1. Pb₁₄H₁₀Li₂O₆ [P2₁/c]: ML-r2SCAN+rVV10 stiffness coefficient c13 11 GPa
2. Rb₂Cu₂GeS₄ [C2/c]: ML-r2SCAN+rVV10 stiffness coefficient c13 19 GPa
3. Ba₄YAl₅Sn [P6̄m2]: ML-r2SCAN stiffness coefficient c13 20 GPa
4. La₄V₂CoTe₇ [I4/mmm]: ML-r2SCAN+rVV10 stiffness coefficient c13 26 GPa